Machine-learning estimates for materials that may not exist:

the zirconium silicon sulfide/1L germanium monosulfide contact was studied in ML-r2SCAN+rVV10 with HSE06 band edges (remark: this method failed a lab check), where its Φ_Bn equals 1.60 eV.

Tl2Ag2GeTe4 [No. 21] was studied in ML-r²SCAN, where its ion-clamped dielectric constant (r²SCAN) equals 13.2.

Al2Ir2Fe2TiHf [No. 115] was studied in ML-HSE, where its estimated E_g equals 1.28 eV.

Ba2Ga2Ge2MoO12 [P2/c] was studied in ML-HSE, where its estimated E_g equals 4.04 eV.

Within an ML model of a dielectric-dependent hybrid with spin–orbit coupling, Na0.5Ag0.5TaO3/KNbO3 on SrTiO3(001) (remark: this method failed a lab check) is found to have a valence band offset of the first layer with respect to the second layer of 0.51 eV.

Within ML-r2SCAN with hybrid band edges, a-Be0.8Ga0.2O1.1/gallium nitride (remark: a learned potential made the glass; this method failed a lab check) is found to have a conduction band offset of the insulator with respect to the semiconductor of 2.11 eV.

cubic aluminum arsenide (110)/tetragonal strontium disulfide (100) was studied in ML-r2SCAN+rVV10 with HSE06 band edges, where its valence band offset of the film with respect to the substrate equals -0.11 eV.

Within ML-r2SCAN+rVV10, the (130) surface of AgCoTe4 [C2/m] is found to have a surface energy γ of 0.53 J m⁻².